Surrogate-model predictions for real and hypothetical materials (not simulated directly):

a-Fe48Co26P26 (at.%)
functional: ML-r2SCAN meta-GGA
remark: a learned potential made the glass; the modulus is about 15% above a fully relaxed glass's
Young's modulus: 160 GPa

melt-quenched amorphous ZrO1.11N0.6
functional: ML-r2SCAN with HSE06's shift
remark: a learned potential made the glass; this method failed a lab check
predicted Tauc gap: 3.23 eV

K4ZnAs2 (space group R-3m)
functional: ML-r2SCAN+rVV10
mean lattice thermal conductivity with one isotope of each element at 300 K by the Boltzmann equation in r2SCAN: 1.35 W/(m K)

HfCa3F10 (space group Cmcm, orthorhombic), antisite Ca on the Hf sublattice
functional: ML-r2SCAN with HSE06 band edges
remark: further charges may be stable
transition level above valence band (0/-1): 2.01 eV